## Pm2Al5Zn4Ni3 (I4/mmm, tetragonal)
ML-r2SCAN results
bulk elastic modulus: 104 GPa

## AgSbP2Se6 (P312, trigonal)
ML-r2SCAN results
bulk elastic modulus: 20 GPa

## RbCu2H3 (Cmcm, orthorhombic)
ML-r2SCAN results
bulk elastic modulus: 25 GPa

## KH2Ti10O8S4 (P-1, triclinic)
ML-r2SCAN results
bulk elastic modulus: 78 GPa